# Surrogate-model predictions (not first-principles results)

When the CoSi2 (111)/GaSe monolayer junction is calculated with ML-r²SCAN+rVV10 with HSE06 band edges (remark: this method failed a lab check), the electron injection barrier is 1.76 eV.
We ran ML-r²SCAN+rVV10 on F12Sb2Sr [P-1, #2] and found that its electron effective mass is 0.80 m0.
When amorphous SiO2/HfO2 with a mixed-oxide dipole layer (50% Ba, 50% Be) is calculated with ML-r2SCAN (remark: a learned potential made the glass; this method failed a lab check; the HfO2 is largely crystalline), the threshold-voltage change (ΔVTH) is -0.830 V.
When O vacancy in MgZnO2 [P-4m2] is calculated with ML-HSE06 (remark: further charges may be stable), the trap level Et − Ev (0/−) is 4.28 eV.